formula & space group & case & functional & result \\
\hline
RaCaAg2Sb2 & P-3m1 & - & ML-r2SCAN+rVV10 & bulk modulus 48 GPa \\
cubic RuIr7 (111) & Fm-3m, no. 225 & - & ML-r2SCAN meta-GGA & adsorption energy of H2O by r2SCAN -0.7 eV \\
tetragonal Ba2RuSbS6 & I4/m, no. 87 & neutral vacant S site (Va(S)), S-rich & ML-r2SCAN meta-GGA & formation energy 0.8 eV \\
monoclinic BaCo2Mn2Ge4O14 & C2, no. 5 & - & ML-r2SCAN+U and HSE06 & electronic permittivity 3.8 \\